{"formula": "K2InP2S7", "sg": "C2/m", "case": "neutral In vacancy, In-rich", "xc": "ML-r2SCAN+rVV10", "formation energy [eV]": 3.86}